Estimates, from a fitted model

OK so CsZnP has an ML-estimated lattice thermal conductivity κ_L of 3.9 W/m·K.
OK so LaAg0.85Cd0.15 has an ML-estimated enthalpy of formation of -0.33 eV per atom.
OK so Ba5Tl3 has an ML-estimated heat conductivity of 0.341 W m⁻¹ K⁻¹.
OK so Nb0.02W0.98 has an ML-estimated transverse sound speed of 2.85 km s⁻¹.